Rough figures, taken from calculations and perturbed at random

| Formula | Case | Functional | Remark | Result |
|---|---|---|---|---|
| baddeleyite-type hafnia | complex of substitutional lutetium on the hafnium site and substitutional zirconium on the hafnium site | approximate HSE06 hybrid DFT | - | E_bind (Fermi level at the host's own trapped hole's level, positive means attraction) -0.06 eV |
| anatase titania | complex of substitutional yttrium on the titanium site and an oxygen vacancy | approximate HSE06 hybrid DFT | Y_Ti–v_O(+1) is lower with its parts further apart | E_bind (neutral defects, positive means attraction) 2.62 eV |